# Properties predicted by machine learning (not first-principles results)

When Se vacancy migration in Sc₂Se₃ (Fddd, orthorhombic) (ion charge: -2, path: the easiest) is calculated with ML-r2SCAN+rVV10 on a learned potential's paths, the diffusion energy barrier is 1.70 eV.
When O migration by the vacancy mechanism in Ba4Zr3SnO12 (I4mm) (charge: -2, path: the easiest) is calculated with ML-r2SCAN on a learned potential's paths, the diffusion energy barrier is 0.72 eV.
We ran ML-HSE06 on a learned potential's paths on Pd vacancy migration in SnPd₃O₈ (C2/m, monoclinic) (ion charge: 2, path: the easiest) and found that its diffusion energy barrier is 2.26 eV.
We ran ML-r2SCAN on a learned potential's paths on In migration by the vacancy mechanism in InGa3N4 (Cm) (charge: 3, path: the easiest) and found that its diffusion energy barrier is 1.23 eV.
When S migration by the interstitial mechanism in Sc3SbS2 (P-3m1) (path: the easiest) is calculated with ML-r2SCAN on a learned potential's paths, the diffusion energy barrier is 0.73 eV.
We ran ML-r2SCAN on a learned potential's paths on Ca vacancy migration in Sn₂CaO₆ (Pnma, orthorhombic) (ion charge: 2, path: the easiest) and found that its diffusion energy barrier is 2.71 eV.
We ran ML-HSE06 on a learned potential's paths on La migration by the vacancy mechanism in LaYTe3 (Pnma) (charge: 1, path: the easiest) and found that its diffusion energy barrier is 1.57 eV.
We ran ML-HSE06 on a learned potential's paths on W migration by the interstitial mechanism in Be4WN4 (R3m) (charge: 3, path: the easiest) and found that its diffusion energy barrier is 1.46 eV.